Machine-learning estimates, not calculations

bulk 2H-MoS2, complex of fluorine at a sulfur site and interstitial carbon
functional: surrogate HSE06
binding energy (attraction positive) for F_S(0) + C_i(+1) → F_S–C_i(+1): 1.71 eV

low quartz (SiO2), substitutional Zr on the Si site adjacent to a single Zn atom replacing Si
functional: ML-estimated HSE06
binding energy (Fermi level at the conduction band's bottom): -0.24 eV

4H-SiC, Ag_C-N_i complex
functional: surrogate HSE06
pair binding energy (Ag_C(-1) + N_i(-1) → Ag_C–N_i(-2)): 1.28 eV

InGaZnO4 (P2/m), Ge on In's site next to W on Ga's site, an ordered alloy
functional: estimated HSE06
complex binding energy, Ge_In(+1) + W_Ga(+2) → Ge_In–W_Ga(+3): -0.52 eV

diamond, Mg on C's site next to Sc on C's site
functional: ML-estimated HSE06
binding energy (attraction positive) for Mg_C(+1) + Sc_C(+1) → Mg_C–Sc_C(+2): 6.02 eV

zinc-blende ZnTe, nearest-neighbour configuration of C on the Zn sublattice and Cl substituting for Te
functional: surrogate HSE06
binding energy (attraction positive) for C_Zn(0) + Cl_Te(+1) → C_Zn–Cl_Te(+1): 0.95 eV

monoclinic HfO2, Nb_Hf-Li_i pair
functional: estimated HSE06
association energy for Nb_Hf(-1) + Li_i(0) → Nb_Hf–Li_i(-1): 0.37 eV

beta-Ga2O3 (C2/m), tellurium in place of one oxygen atom paired with a lithium interstitial
functional: ML-predicted HSE06
binding energy (positive if they attract) (between neutral defects): 0.2 eV